Estimated by a model fitted to DFT

[ML-r²SCAN+rVV10] P63/mmc AuSn (10-11)/P63/mcm Y5Ge3 (10-10) interface: work of separation = 2.73 J/m²
[ML-r²SCAN+rVV10] Fm-3m YH2 (111)/P-3m1 Ni2In3 (0001) interface: work of separation = 1.54 J/m²
[ML-r²SCAN+rVV10] Fm-3m ZrN (100)/Pm-3m Cu3Au (100) interface: work of separation = 2.41 J/m²
[ML-r²SCAN+rVV10] P3221 SiO2 (10-10)/Pnma Sr2Sn (100) interface: work of separation = 2.09 J/m²
[ML-r²SCAN+rVV10] R-3m Ca2AsI (10-14)/P42/m PdS (001) interface: work of separation = 1.23 J/m²
[ML-r²SCAN+rVV10] P63/mcm Y5Ge3(10-10) on Cmcm SnSe(010) (remark: this method failed a lab check: work of separation): work of separation = 1.76 J/m²
[ML-r²SCAN+rVV10] P6222 NbSi2(10-10) on Fm-3m K2Te(110) (remark: this method failed a lab check: work of separation): work of separation = 0.87 J/m²
[ML-r²SCAN+rVV10] Pm-3m K3OI (100)/Pm-3m BaZrO3 (100) interface: work of separation = 1.82 J/m²